Surrogate-model predictions

| Crystal | Functional | Remark | Work of separation [J/m²] |
|---|---|---|---|
| film of A15 W (110) on cubic SrMg (110) | ML-estimated r²SCAN+rVV10 | - | 2.46 |
| film of triclinic In4Sn3O12 (100) on tetragonal PrSF (001) | ML-estimated r²SCAN+rVV10 | - | 0.92 |
| film of cubic YMg (111) on hexagonal MoTe2 (0001) | ML-estimated r²SCAN+rVV10 | this method failed a lab check: work of separation | 1.11 |
| film of CrB-type TaB (001) on NaCl-type InTe (100) | ML-estimated r²SCAN+rVV10 | - | 2.01 |
| CuPd (110)/C49-type TiSi2 (010) stack | ML-estimated r²SCAN+rVV10 | this method has passed no lab check, and failed one on pairs that react | 3.7 |
| film of tetragonal Fe2B (101) on SiO2 (100) [P41212] | ML-estimated r²SCAN+rVV10 | this method failed a lab check: work of separation | 2.3 |
| film of NaCl-type ThP (100) on tetragonal WSi2 (001) | ML-estimated r²SCAN+rVV10 | - | 1.98 |
| film of MgCu2-type ScNi2 (111) on trigonal MgCl2 (0001) | ML-estimated r²SCAN+rVV10 | this method failed a lab check: work of separation | 0.49 |
| film of hexagonal Y5Ge3 (0001) on cubic GaSb (111)A | ML-estimated r²SCAN+rVV10 | this method failed a lab check: work of separation | 2.17 |
| film of C11b TaNi2 (001) on hexagonal LiPd (0001) | ML-estimated r²SCAN+rVV10 | - | 3.42 |
| film of cubic V3Si (110) on NaCl-type NaI (110) | ML-estimated r²SCAN+rVV10 | this method failed a lab check: work of separation | 1.01 |
| film of body-centered cubic Mo (110) on cubic MgRh2O4 (110) | ML-estimated r²SCAN+rVV10 | this method failed a lab check: work of separation | 3.85 |
| CuAu(101) on Al2SiO5(101) (andalusite structure) | ML-estimated r²SCAN+rVV10 | this method failed a lab check: a work of adhesion's change between two substrates | 0.71 |
| film of orthorhombic TiGe2 (111) on cubic V3Sb (100) | ML-estimated r²SCAN+rVV10 | - | 3.3 |
| La(001) on LaPO4(010) (monazite structure) | ML-estimated r²SCAN+rVV10 | this method failed a lab check: a work of adhesion's change between two substrates | 0.82 |
| film of cubic SrTl (110) on full-Heusler Co2MnAl (110) | ML-estimated r²SCAN+rVV10 | - | 2.31 |